Estimated by a model fitted to DFT

{"compound": "romarchite (tin monoxide)", "system": "(Ta_Sn + Si_Sn) complex", "method": "estimated HSE06 hybrid DFT", "complex binding energy (> 0 is attractive) for Si_Sn^{0} + Ta_Sn^{+1} -> (Si_Sn–Ta_Sn)^{+1} [eV]": 0.08}
{"compound": "HfZrO4", "space_group": "Pc", "system": "Ca on Zr's site next to Y on Zr's site, an ordered alloy", "method": "ML-estimated HSE06 hybrid DFT", "complex binding energy (> 0 is attractive) for Ca_Zr^{-2} + Y_Zr^{-1} -> (Ca_Zr–Y_Zr)^{-3} [eV]": -0.31}
{"compound": "4H-silicon carbide", "system": "(Cl_C + As_C) complex", "method": "ML-predicted HSE06 hybrid DFT", "complex binding energy (> 0 is attractive) for As_C^{+1} + Cl_C^{+3} -> (As_C–Cl_C)^{+4} [eV]": -1.27}
{"compound": "zinc-blende indium phosphide", "system": "(Si_P + Li_In) complex", "method": "estimated HSE06 hybrid DFT", "complex binding energy (> 0 is attractive) for Li_In^{-2} + Si_P^{-1} -> (Li_In–Si_P)^{-3} [eV]": -0.82}